Surrogate-model predictions for materials that may not exist (not simulated directly)

With ML-r2SCAN meta-GGA, we obtain for Na$_3$Mn$_3$Se$_3$S$_5$ (No. 9) an enthalpy of formation of -0.89 eV atom⁻¹.
Calculations on SrWO$_4$ (No. 14) with ML-r2SCANh (remark: without LO-TO splitting) yield an ω$_{max}$(Γ) of 941 1/cm.
Calculations on YbGa4Bi4BrO14 (P-1) with ML-r2SCAN meta-GGA yield a high-frequency dielectric constant of 5.18.
Calculations on the CaNbVO$_6$ (10-10) surface (No. 163) with ML-r2SCAN meta-GGA yield an E$_{vac}$ − E$_{VBM}$ of 7.44 eV.
Calculations on the Si$_{0.8}$Ca$_{0.2}$O$_{1.8}$/GaAs heterojunction with ML-r2SCAN with hybrid band edges (remark: a learned potential made the glass; this method failed a lab check) yield an electron tunneling barrier of 3.34 eV.
With ML-HSE06 hybrid DFT, we obtain for the K$_3$LaTe$_2$O$_9$ (10-12) surface (No. 194) (from the bulk band edges) an E$_{vac}$ − E$_{VBM}$ of 6.73 eV.
With ML-r2SCAN+rVV10 with HSE06 band edges, we obtain for monolayer Bi2Te3 on Pt(110) (remark: this method failed a lab check) an electron injection barrier of -0.45 eV.
Calculations on Ca-doped Pt at 600 K with ML-r2SCAN meta-GGA yield a Gibbs free energy of grain boundary segregation of -0.81 eV.
Calculations on a hexagonal Be (0001) contact on trigonal La$_2$O$_2$S (0001) with ML-r2SCAN+rVV10 with HSE06 band edges (remark: this method failed a lab check) yield an electron injection barrier of 1.45 eV.
With ML-HSE06 + SOC, we obtain for the ZnS–MgSe heterointerface, (001) orientation, at the in-plane lattice constant of GaAs (remark: this method failed a lab check) a valence band offset E$_v$(ZnS) − E$_v$(MgSe) of 0.28 eV.
With ML-r2SCAN meta-GGA, we obtain for Y2TeS2 (Immm) a G-modulus of 25.3 GPa.
Calculations on MgNiRh$_2$B (No. 2) with ML-r2SCAN meta-GGA yield a predicted band gap of 0.00 eV.
With ML-HSE06 hybrid DFT, we obtain for BiPt$_2$Br$_{11}$ (No. 140) a predicted band gap of 1.80 eV.
With ML-r2SCAN meta-GGA, we obtain for paired Ge-on-Cu and Cu-on-Ge antisites in Cu$_4$Ge (No. 125) (charge: 0) an antisite pair formation energy (nearby sites) of 0.80 eV.
With ML-r2SCAN+rVV10, we obtain for hexagonal Ru (0001) on tetragonal SnO$_2$ (100) (remark: this method failed a lab check) a separation work of 2.29 J/m².
Calculations on a zirconium-for-yttrium substitution in YOF (No. 14) with ML-r2SCAN with HSE06 band edges (remark: further charges may be stable) yield an acceptor level (0/1−) above E$_v$ of 6.06 eV.